# Surrogate-model predictions (not simulated directly)

Formula  Space group  System  Method  Remark  Result
zinc oxide/Al0.3125Ga0.6875N heterojunction, coherently strained to (0001)-oriented GaN  -  -  ML-HSE06 with spin–orbit coupling  this method failed a lab check  barrier height for holes going from ZnO to Al0.3125Ga0.6875N 0.31 eV
Sc3CrPd4  R-3m, No. 166  (11-20) surface plane  ML-r2SCAN  -  E_vac − EF 3.79 eV
ZnCdSi2N4  I-4, No. 82  -  ML-G0W0 with spin-orbit coupling  -  predicted energy band gap 3.88 eV
Ba2AuGe  Cmcm, No. 63  -  ML-r2SCAN  -  modulus of elasticity in shear 13.9 GPa